{"formula": "CdFe2O4", "sg": "Fd-3m", "case": "(111) surface, from the bulk band edges", "xc": "ML-r2SCAN+U", "ionization energy [eV]": 4.53}
{"formula": "Ge₂SiAs₂ (512̄) surface", "sg": "C2/m, #12", "case": "from the bulk band edges", "xc": "ML-HSE06", "ionization energy [eV]": 4.96}
{"formula": "BiK₃Se₃ (110) surface", "sg": "P2₁3, #198", "case": "from the bulk band edges", "xc": "ML-HSE06", "ionization energy [eV]": 5.09}
{"formula": "AuCl (101) surface", "sg": "P4₂/ncm, #138", "case": "from the bulk band edges", "xc": "ML-HSE06", "ionization energy [eV]": 6.58}
{"formula": "LiFeSeS", "sg": "I212121", "case": "(111) surface, from the bulk band edges", "xc": "ML-HSE06", "ionization energy [eV]": 6.64}
{"formula": "In4Se2S", "sg": "Pnnm", "case": "(010) surface, from the bulk band edges", "xc": "ML-HSE06", "ionization energy [eV]": 4.88}
{"formula": "Ta₂Li₁₆OP₈ (101̄4) surface", "sg": "R3̄, #148", "case": "from the bulk band edges", "xc": "ML-r²SCAN", "ionization energy [eV]": 3.94}
{"formula": "NaLaTe2", "sg": "R-3m", "case": "(01-12) surface, from the bulk band edges", "xc": "ML-r2SCAN+rVV10", "ionization energy [eV]": 5.30}
{"formula": "C₁₃H₁₄O₃ (001) surface", "sg": "I4/mmm, #139", "case": "from the bulk band edges", "xc": "ML-HSE06", "ionization energy [eV]": 5.57}
{"formula": "Sb2Te2S", "sg": "R-3m", "case": "(10-10) surface, from the bulk band edges", "xc": "ML-HSE06", "ionization energy [eV]": 4.67}
{"formula": "Fe₂CuO₄ (110) surface", "sg": "I4₁/amd, #141", "case": "from the bulk band edges", "xc": "ML-HSE06", "ionization energy [eV]": 6.71}
{"formula": "MoO₃ (001) surface", "sg": "P2₁2₁2, #18", "case": "from the bulk band edges", "xc": "ML-r²SCAN", "ionization energy [eV]": 8.42}